Surrogate-model predictions

compound  functional  remark  work of separation W_sep [J/m²]
hexagonal AlB2 (0001) deposited on orthorhombic CoB (001)  estimated r2SCAN+rVV10  -  4.5
tetragonal KInTe2 (211) deposited on tetragonal MgF2 (110)  estimated r2SCAN+rVV10  -  0.5
Co (0001) on ZrSi (111)  estimated r2SCAN+rVV10  this method has passed no lab check, and failed one on pairs that react  3.5
cubic PtSn2 (111) deposited on cubic VH2 (111)  estimated r2SCAN+rVV10  -  1.1
P4/mmm PdHg(110) on P63/mmc Ho(10-10)  estimated r2SCAN+rVV10  -  2.9
cubic Laves phase ScNi2 (111) deposited on trigonal ZrSe2 (0001)  estimated r2SCAN+rVV10  this method failed a lab check: work of separation  1.9
hexagonal Zr (10-10) deposited on cubic TiIr3 (100)  estimated r2SCAN+rVV10  -  5.9
orthorhombic perovskite SrNbO3 (100) deposited on rhombohedral NaTmS2 (10-14)  estimated r2SCAN+rVV10  this method failed a lab check: work of separation  1.7